Task: estimate the ML-r2SCAN+U result for CoTi2AsO8 (space group Cmmm, #65).
Answer: formation energy from the elements -2.29 eV/atom

Q: What does ML-DFT-HSE06 give for Ba5Ta6AgO21 (space group P21/m, #11)?
A: The formation energy from the elements is -2.93 eV/atom.

Task: estimate the ML-DFT-r2SCAN result for HoCu4Mg (space group P-6m2, #187).
Answer: formation energy from the elements -0.21 eV/atom

Task: estimate the ML-DFT-r2SCAN result for BaCoPdGa2 (space group P4/nmm, #129).
Answer: formation energy from the elements -0.39 eV/atom

Task: estimate the ML-DFT-r2SCAN result for Ta4Pt2C3 (space group P-3m1, #164).
Answer: formation energy from the elements -0.60 eV/atom

Task: estimate the ML-r2SCAN+rVV10 result for Ba5Hf4S13 (space group I4/mmm, #139).
Answer: formation energy from the elements -2.18 eV/atom

Task: estimate the ML-DFT-r2SCAN result for BaInGe3 (space group Pnma).
Answer: formation energy from the elements -0.35 eV/atom

Q: What does ML-r2SCAN+rVV10 give for CH3Cl3Sn (space group Pnma)?
A: The formation energy from the elements is -0.69 eV/atom.

Q: What does ML-r2SCAN+rVV10 give for C7H9N2NaO6 (space group P-1)?
A: The formation energy from the elements is -0.63 eV/atom.

Task: estimate the ML-DFT-r2SCAN result for Ca7HfZrAl18Pd4 (space group P4mm, #99).
Answer: formation energy from the elements -0.50 eV/atom

Q: What does ML-DFT-r2SCAN give for RbBa3SrF11 (space group P-1, #2)?
A: The formation energy from the elements is -3.54 eV/atom.

Task: estimate the ML-r2SCAN+rVV10 result for Sr3Mg2As2Se2 (space group R-3m).
Answer: formation energy from the elements -1.69 eV/atom